Surrogate-model predictions

Y(0001) on LaAlO3(10−14) (rhombohedral perovskite structure) by ML-predicted r2SCAN+rVV10 (remark: this method failed a lab check: a work of adhesion's change between two substrates) => work of separation 2.05 J/m²
TiAl (110)/BeSe (110) interface by ML-predicted r2SCAN+rVV10 (remark: this method failed a lab check: work of separation) => work of separation 0.93 J/m²
I4/mcm Mo5Si3(101) on P63/mmc Tc(0001) by ML-predicted r2SCAN+rVV10 => work of separation 5.06 J/m²
RbGeI3 (100)/monoclinic Ga2O3 (100) interface by ML-predicted r2SCAN+rVV10 => work of separation 0.26 J/m²
Ni3Ge (111)/MgB4 (100) interface by ML-predicted r2SCAN+rVV10 (remark: this method failed a lab check: work of separation) => work of separation 2.33 J/m²
CuAl2 (101)/Tm (10-10) interface by ML-predicted r2SCAN+rVV10 => work of separation 2.93 J/m²
CsN3 (112)/FeGa3 (101) interface by ML-predicted r2SCAN+rVV10 => work of separation 0.7 J/m²
Co2FeAl (100)/InP (110) interface by ML-predicted r2SCAN+rVV10 (remark: this method failed a lab check: work of separation) => work of separation 2.76 J/m²
P21 Te2O5(10-1) on R-3c RhF3(01-12) by ML-predicted r2SCAN+rVV10 => work of separation 1.1 J/m²
Gd2BiO2 (001)/As2Te3 (001) interface by ML-predicted r2SCAN+rVV10 (remark: this method failed a lab check: work of separation) => work of separation 2.21 J/m²
Pm-3m Ba3SnO(100) on P63/mmc Re(0001) by ML-predicted r2SCAN+rVV10 => work of separation 2.19 J/m²
In2O3 (11−20) (corundum type) with a Bi (0001) overlayer by ML-predicted r2SCAN+rVV10 (remark: this method failed a lab check: a work of adhesion's change between two substrates) => work of separation 0.52 J/m²
scheelite-type HfGeO4 (001) with a Zr (0001) overlayer by ML-predicted r2SCAN+rVV10 (remark: this method failed a lab check: a work of adhesion's change between two substrates) => work of separation 3.86 J/m²
WB (001)/TaC (100) interface by ML-predicted r2SCAN+rVV10 => work of separation 3.85 J/m²
Cr2AlC (0001)/TiSi2 (001) (Fddd) interface by ML-predicted r2SCAN+rVV10 => work of separation 5.43 J/m²
CuAu3 (110)/rhombohedral CuAlO2 (01-12) interface by ML-predicted r2SCAN+rVV10 (remark: this method failed a lab check: work of separation) => work of separation 1.08 J/m²